{"compound": "orthorhombic ZnGaON", "space_group": "Pmn2_1, orthorhombic", "method": "ML-hybrid DFT (HSE06)", "estimated band gap [eV]": 2.61}
{"compound": "rhombohedral Be9Sr5", "space_group": "R-3, rhombohedral", "method": "ML-hybrid DFT (HSE06)", "estimated band gap [eV]": 0.00}
{"compound": "monoclinic Na4Al3HSi3O14", "space_group": "Cc, monoclinic", "method": "ML-hybrid DFT (HSE06)", "estimated band gap [eV]": 5.70}
{"compound": "trigonal KNdF4", "space_group": "P-3m1, trigonal", "method": "ML-hybrid DFT (HSE06)", "remark": "4f levels left out", "estimated band gap [eV]": 9.21}
{"compound": "cubic AgHfF6", "space_group": "Fm-3m, cubic", "method": "ML-hybrid DFT (HSE06)", "estimated band gap [eV]": 2.37}
{"compound": "orthorhombic Sr3ScP3", "space_group": "Pnma, orthorhombic", "method": "ML-hybrid DFT (HSE06)", "estimated band gap [eV]": 1.97}
{"compound": "monoclinic Rb3Ba2NpSe6", "space_group": "C2/m, monoclinic", "method": "ML-hybrid DFT (HSE06)", "estimated band gap [eV]": 1.32}
{"compound": "hexagonal Li2MgSiSe4", "space_group": "P6_3mc, hexagonal", "method": "ML-hybrid DFT (HSE06)", "estimated band gap [eV]": 2.88}
{"compound": "trigonal Rb2WSb6O18(BrO3)2", "space_group": "P-3m1, trigonal", "method": "ML-HSE06+D3", "estimated band gap [eV]": 3.53}
{"compound": "MgTi4Te8", "space_group": "R-3m", "method": "ML-HSE06+D3", "estimated band gap [eV]": 0.00}
{"compound": "monoclinic CsPu10C4I18", "space_group": "P2_1/m, monoclinic", "method": "ML-hybrid DFT (HSE06)", "estimated band gap [eV]": 0.05}
{"compound": "orthorhombic Ag2NiCl6", "space_group": "Pnnm, orthorhombic", "method": "ML-hybrid DFT (HSE06)", "estimated band gap [eV]": 0.41}
{"compound": "orthorhombic AgZrF5", "space_group": "Immm, orthorhombic", "method": "ML-hybrid DFT (HSE06)", "estimated band gap [eV]": 4.83}
{"compound": "monoclinic MgP8Te", "space_group": "P2_1/m, monoclinic", "method": "ML-hybrid DFT (HSE06)", "estimated band gap [eV]": 0.76}
{"compound": "monoclinic C13H9FO3", "space_group": "P2_1, monoclinic", "method": "ML-hybrid DFT (HSE06)", "estimated band gap [eV]": 3.70}
{"compound": "tetragonal NaAl3As2S2", "space_group": "I-4m2, tetragonal", "method": "ML-hybrid DFT (HSE06)", "estimated band gap [eV]": 2.55}